Machine-learning estimates, not calculations

ML-estimated r2SCAN run on SiC (P63mc), W migration by the interstitial mechanism, 4H, charge +1 finished: kinetic barrier to long-range diffusion = 2.3 eV
ML-predicted r2SCAN run on HfSiO4 (I41/amd), interstitial tungsten diffusion, zircon-type, charge +4 finished: hopping barrier for long-range diffusion = 1.2 eV
estimated r2SCAN run on Si (Fd-3m), tungsten hopping via vacancies, diamond-cubic, on Si's site, paired with a vacancy of Si, charge +1 finished: migration barrier = 1.97 eV
ML-estimated HSE06 run on ZnTe (F-43m), Ti migration by the vacancy mechanism, zinc-blende, on Zn's site, paired with a vacancy of Zn, charge -3 finished: hopping barrier for long-range diffusion = 1.41 eV
ML-estimated HSE06 run on SnO (P4/nmm), interstitial Ge, q = -2, tetragonal finished: hopping barrier for long-range diffusion = 0.95 eV
surrogate r2SCAN run on rock-salt TiN, vacancy-mediated Re_N (V_N partner) finished: migration barrier = 4.16 eV
ML-estimated r2SCAN run on CdTe (F-43m), diffusing Mo interstitials in the +4 charge state, zinc-blende finished: migration enthalpy = 1.37 eV
estimated r2SCAN run on ZrO2 (P21/c), interstitial hafnium diffusion, monoclinic, charge +3 finished: activation energy for migration = 2.34 eV
ML-r2SCAN run on LaAlO3, H in interstitial configuration in the -1 charge state, rhombohedral finished: kinetic barrier to long-range diffusion = 0.94 eV
ML-estimated r2SCAN run on MoS2, mobile interstitial Ba carrying total charge +2, bulk 2H finished: diffusion barrier = 1.43 eV
ML-estimated HSE06 run on cuprite Cu2O, Au(i)^-1 finished: hopping barrier for long-range diffusion = 0.46 eV
ML-predicted r2SCAN run on BN (F-43m), Ba migration by the vacancy mechanism, zinc-blende, on B's site, paired with a vacancy of B, charge -4 finished: migration barrier = 4 eV
surrogate r2SCAN run on β-Ga2O3, B atom at an interstitial site carrying total charge +1 finished: activation energy for migration = 1.22 eV
ML-r2SCAN run on α-Al2O3, C(i)(+2) finished: migration barrier = 2.9 eV
estimated r2SCAN run on GaSb (F-43m), vacancy-mediated Sc diffusion, zinc-blende, on Ga's site, paired with a vacancy of Ga, charge -3 finished: migration enthalpy = 1.91 eV
estimated r2SCAN run on hexagonal La2O3, -1 state of vacancy-mediated Nb_La (V_La partner) finished: energy barrier for diffusion (excluding formation) = 2.39 eV
ML-estimated r2SCAN run on rock-salt TaC, S_Ta + V_Ta complex finished: kinetic barrier to long-range diffusion = 4.78 eV
surrogate r2SCAN run on ZnS (F-43m), interstitial W diffusion, zinc-blende, charge +2 finished: migration energy = 1.24 eV
ML-estimated r2SCAN run on Sc2O3, interstitial S, q = -2, bixbyite finished: hopping barrier for long-range diffusion = 1.85 eV
ML-estimated HSE06 run on β-Si3N4, 0 state of C(N) diffusing via V(N) finished: diffusion barrier = 4.87 eV
ML-predicted r2SCAN run on rutile TiO2, P interstitial with charge -1 finished: long-range migration barrier = 1.21 eV
ML-estimated r2SCAN run on ZnSe, P_Se bound to a nearest-neighbour Se vacancy [0], zinc-blende finished: energy barrier for diffusion (excluding formation) = 2.05 eV
estimated r2SCAN run on YF3 (Pnma), +2 state of the interstitial Sn atom, orthorhombic finished: diffusion barrier = 1.44 eV
ML-r2SCAN run on Rh, Nb substituting Rh and migrating via a Rh vacancy, fcc finished: activation energy for migration = 1.84 eV
surrogate r2SCAN run on GaP (F-43m), F_P + V_P complex [+3], zinc-blende finished: long-range migration barrier = 2.37 eV
surrogate r2SCAN run on WSe2, Ta on interstitial sites, q = 0, bulk 2H finished: migration enthalpy = 1.56 eV
surrogate r2SCAN run on zinc-blende AlAs, Ca in interstitial configuration with charge +2 finished: migration enthalpy = 1.56 eV
ML-predicted r2SCAN run on rutile GeO2, Pt interstitial with charge +2 finished: migration energy = 1.22 eV
estimated r2SCAN run on ZrSiO4, Sn atom at an interstitial site carrying total charge 0, zircon-type finished: energy barrier for diffusion (excluding formation) = 0.38 eV
surrogate HSE06 run on AlN (P63mc), interstitial Sb diffusion, wurtzite, charge +3 finished: hopping barrier for long-range diffusion = 2.02 eV
estimated HSE06 run on BeO, -1 state of the I_O–V_O complex, wurtzite finished: migration energy = 5.71 eV
ML-predicted HSE06 run on SiO2 (P3221), interstitial Ga diffusion, α-quartz, charge -1 finished: migration barrier = 0.8 eV